Properties predicted by machine learning (not simulated directly):

[ML-r²SCAN] (110) tetragonal Mg₂TeS surface (I4̄2d): IP = 6.18 eV
[ML-r2SCAN+rVV10] monolayer GaTe on Ni(111): work of separation without relaxation = 1.14 J m-2
[ML-r2SCAN+rVV10] Ni(111) on TiSi-ended Ti5Si3(0001) (Mn5Si3 structure) (remark: this method failed a lab check): interfacial cleavage energy = 4.25 J m-2
[ML-r²SCAN] tetragonal mercury zinc selenide (HgZnSe₂) (P4̄m2): hole effective mass mp* = 0.56 m0